| Formula | Space group | Method | Volume per atom [Å³ per atom] |
|---|---|---|---|
| AgS | F-43m | ML-r2SCAN | 23 |
| GaCo$_{2}$Ge$_{3}$Ru | P-3m1, #164 | ML-r2SCAN | 14 |
| RaHfMo$_{2}$O$_{7}$ | P-1, #2 | ML-HSEsol | 14 |
| CsScS$_{2}$ | C2/c, #15 | ML-r2SCAN | 34 |
| BaCa$_{8}$Am$_{2}$Fe$_{2}$Hf$_{16}$Cu$_{6}$Te$_{13}$ | P4/mmm, #123 | ML-r2SCAN | 25 |
| CsPb$_{26}$S$_{26}$Br | R3m, #160 | ML-HSEsol | 27 |
| Mg$_{2}$Cu$_{4}$Te$_{4}$NCl$_{3}$O$_{11}$ | P-1, #2 | ML-r2SCAN | 15 |
| Na$_{9}$In$_{6}$VSe$_{16}$ | P2, #3 | ML-HSE06 | 28 |
| BaSrNi2Ga4 | Amm2 | ML-r2SCAN | 21 |
| Y$_{2}$Al$_{3}$ | I4/mmm, #139 | ML-OFR2 | 22 |
| AgAuCl$_{2}$ | C2/m, #12 | ML-r2SCAN+rVV10 | 24 |
| TaCuSi$_{2}$ | P4/nmm, #129 | ML-r2SCAN | 14 |
| NaBa3SrMoS4 | I-4 | ML-r2SCAN | 29 |
| Sc2N3 | I4/mmm | ML-r2SCAN | 11 |
| Ta8Cu4MoPt5 | I-42m | ML-r2SCAN | 16 |
| YbAl$_{4}$SnTe$_{8}$ | Immm, #71 | ML-r2SCAN+rVV10 | 33 |
| Y$_{16}$Al$_{8}$In$_{9}$Cu$_{3}$ | Cmmm, #65 | ML-r2SCAN | 24 |
| V$_{2}$NiAg$_{7}$ | I4/mmm, #139 | ML-r2SCAN | 16 |
| MnNi5Au4 | P4/mmm | ML-r2SCAN | 14 |
| K$_{3}$Ra$_{2}$InSb$_{2}$P$_{16}$ | P2/m, #10 | ML-r2SCAN+rVV10 | 27 |
| BaNa$_{2}$Ca$_{2}$O$_{5}$ | C2/c, #15 | ML-HSE06 | 15 |
| Cd$_{5}$TeS$_{4}$ | I-4, #82 | ML-r2SCAN+rVV10 | 27 |
| AgRuTe$_{4}$ | P2/m, #10 | ML-r2SCAN | 26 |
| Ba$_{6}$Mg$_{2}$Ga$_{16}$NiIr$_{4}$Rh$_{3}$ | P1, #1 | ML-r2SCAN | 22 |